Machine-learning estimates, not calculations

m-HfO2, Cr interstitial defect adjacent to C substituting for O (Cr_i–C_O); surrogate HSE06; binding energy (positive if they attract) (C_O(+1) + Cr_i(+1) → C_O–Cr_i(+2)): 1.93 eV
4H-SiC, N interstitial defect adjacent to Mg substituting for Si (N_i–Mg_Si); ML-estimated HSE06; binding energy (positive if they attract) (Mg_Si(-1) + N_i(0) → Mg_Si–N_i(-1)): 1.82 eV
α-Al2O3 (#167), vanadium interstitial defect adjacent to a Na interstitial defect; ML-estimated HSE06; binding energy (positive if they attract) (between neutral defects): 1.93 eV